4H-SiC with an a-Ca0.8Al0.2O1.1 overlayer / ML-r2SCAN with hybrid band edges (remark: a learned potential made the glass; this method failed a lab check) / electron tunneling barrier: -0.15 eV
KRbMnH9 (Pnma) / ML-DFT (r2SCAN) / average electron effective mass: 4.0 m₀
Hf2Y3Ga4 (P2_1/c) / ML-DFT (r2SCAN) / formation energy from the elements: -0.63 eV/atom
K2Th(NbO4)2 (C2/c), neutral potassium monovacancy (V(K)), potassium chemical potential at its upper limit / ML-DFT (r2SCAN) / formation energy: 5.09 eV
ScSi3N5 (P6_3/mmc) / ML-DFT (r2SCAN) / formation energy from the elements: -1.22 eV/atom
CsLiCdV2O7 (Pmc2_1) / ML-DFT (r2SCAN) / hole effective mass m_p*: 6.6 m₀
Hf3SiSn4O16 (R-3m), neutral oxygen monovacancy (V(O)), oxygen chemical potential at its upper limit / ML-DFT (r2SCAN) / formation energy: 4.14 eV
Zn3In6Sn3Sb8N4 (P-4m2) / ML-r2SCAN+rVV10 / plasma frequency ω_p: 0.83 eV